CuTa2O6 (P42/mnm) | ML-r²SCANh (remark: without LO-TO splitting) | maximum zone-center phonon frequency (no LO-TO splitting) 892 cm^-1
orthorhombic Ca1 O5 Sn1 V1 (Cmcm, #63) | ML-r²SCAN+U (remark: without LO-TO splitting) | maximum zone-center phonon frequency (no LO-TO splitting) 873 cm^-1
orthorhombic Fe1 O6 Sc2 Y1 (Pnma, #62) | ML-r²SCAN+U (remark: without LO-TO splitting) | maximum zone-center phonon frequency (no LO-TO splitting) 701 cm^-1
monoclinic ordered SnSe$_{0.25}$Te$_{0.75}$ (Pm, #6) | ML-r²SCAN+rVV10 (remark: without LO-TO splitting) | maximum zone-center phonon frequency (no LO-TO splitting) 163 cm^-1
monoclinic Cd1 Cl1 Se1 Te1 (P2$_1$/c, #14) | ML-r²SCAN+rVV10 (remark: without LO-TO splitting) | maximum zone-center phonon frequency (no LO-TO splitting) 240 cm^-1
monoclinic Ge3 Hg4 K6 S2 Se9 Te3 (Pc, #7) | ML-r²SCAN+rVV10 (remark: without LO-TO splitting) | maximum zone-center phonon frequency (no LO-TO splitting) 357 cm^-1
triclinic Cr4 In3 O24 P6 (P$\bar{1}$, #2) | ML-r²SCAN+U (remark: without LO-TO splitting) | maximum zone-center phonon frequency (no LO-TO splitting) 1216 cm^-1
orthorhombic Be3 Cd1 Se8 Zn4 (Cmm2, #35) | ML-r²SCAN (remark: without LO-TO splitting) | maximum zone-center phonon frequency (no LO-TO splitting) 501 cm^-1